Output of a DFT surrogate (not calculations).

When InSrBaGeSF2 (space group Pmn2_1, orthorhombic) (temperature: 300 K) is calculated with ML-r2SCAN meta-GGA, the median free path (heat carriers) is 19.4 nm.
We ran ML-r2SCAN meta-GGA on Ga3AlN4 (space group P-43m) (at 300 K) and found that its median free path (heat carriers) is 398 nm.
When CTi2O5 (space group C2/c) (at 300 K) is calculated with ML-r2SCAN+U, the median free path (heat carriers) is 14.5 nm.
We ran ML-r2SCAN meta-GGA on HfPtSr2O6 (space group P2_1/c, monoclinic) (temperature: 300 K) and found that its median free path (heat carriers) is 24.3 nm.
When TiTlRbO3 (space group Cmcm, orthorhombic) (temperature: 300 K) is calculated with ML-r2SCAN+U, the median free path (heat carriers) is 4.3 nm.
We ran ML-r2SCAN meta-GGA on TiCo3Mg2S8 (space group R-3m, rhombohedral) (temperature: 300 K) and found that its median free path (heat carriers) is 97 nm.
When Mg2AlSbN4 (space group Pmn21) (at 300 K) is calculated with ML-r2SCAN meta-GGA, the median free path (heat carriers) is 313 nm.
When Y2SiO4Se (space group Pbcm, orthorhombic) (temperature: 300 K) is calculated with ML-r2SCAN meta-GGA, the median free path (heat carriers) is 12.8 nm.
We ran ML-r2SCAN meta-GGA on Rb6W2O9 (space group I4/m) (at 300 K) and found that its median free path (heat carriers) is 7.4 nm.
When SnPdF6 (space group R-3, rhombohedral) (temperature: 300 K) is calculated with ML-r2SCAN meta-GGA, the median free path (heat carriers) is 26.3 nm.
We ran ML-r2SCAN meta-GGA on Ca6H4SeS2N2 (space group P-1) (at 300 K) and found that its median free path (heat carriers) is 16.8 nm.
When SrLiS2Se8 (space group P-1, triclinic) (temperature: 300 K) is calculated with ML-r2SCAN meta-GGA, the median free path (heat carriers) is 6.0 nm.
When sodium dihydrogen orthophosphate (space group P-1, triclinic) (temperature: 300 K) is calculated with ML-r2SCAN+U, the median free path (heat carriers) is 9.8 nm.
When Bi4Te3Se3 (space group R3m) (at 300 K) is calculated with ML-r2SCAN+rVV10, the median free path (heat carriers) is 38 nm.
When TaMoBa2N5 (space group Cmc2_1, orthorhombic) (temperature: 300 K) is calculated with ML-r2SCAN meta-GGA, the median free path (heat carriers) is 17.4 nm.
We ran ML-r2SCAN+rVV10 on WCrS6 (space group I4_1/acd, tetragonal) (temperature: 300 K) and found that its median free path (heat carriers) is 45 nm.
When CaCrH5 (space group Pna21) (at 300 K) is calculated with ML-r2SCAN meta-GGA, the median free path (heat carriers) is 20.5 nm.
When GaSiCN (space group Pmc2_1, orthorhombic) (temperature: 300 K) is calculated with ML-r2SCAN meta-GGA, the median free path (heat carriers) is 635 nm.
When Sr2V2O7 (space group P21/c) (at 300 K) is calculated with ML-r2SCAN meta-GGA, the median free path (heat carriers) is 8.2 nm.
We ran ML-r2SCAN+U on WLa3O6 (space group R-3, rhombohedral) (temperature: 300 K) and found that its median free path (heat carriers) is 84 nm.
When YbSbF8 (space group P21/m) (at 300 K) is calculated with ML-r2SCAN meta-GGA, the median free path (heat carriers) is 7.8 nm.
We ran ML-r2SCAN+rVV10 on Zn8Ge3PdS16 (space group I-42m, tetragonal) (temperature: 300 K) and found that its median free path (heat carriers) is 102 nm.
When Al10NiO16 (space group P-1, triclinic) (temperature: 300 K) is calculated with ML-r2SCAN meta-GGA, the median free path (heat carriers) is 94 nm.
We ran ML-r2SCAN+U on ZnMnSeO6 (space group P42nm) (at 300 K) and found that its median free path (heat carriers) is 58 nm.